Estimates from a network trained on simulations

We ran ML-r²SCAN shifted to the HSE06 gap on orthorhombic AgH₂PO₄ (space group #43) and found that its coefficient of direct absorption for 589 nm light is 0.0 per μm.
When rhombohedral Cs₅MgBeSb₃ (space group #166) is calculated with ML-r²SCAN+rVV10, the highest phonon frequency ω_max is 639 cm-1.
When trigonal Sr₃MnTi₂O₈ (space group #164) is calculated with ML-r²SCAN+U shifted to the HSE06 gap, the refractive index n (λ = 589 nm) is 1.96.
When Pb2SnNb2O8 (space group C2/c) is calculated with ML-HSE06 hybrid DFT, the predicted Eg (direct) is 3.09 eV.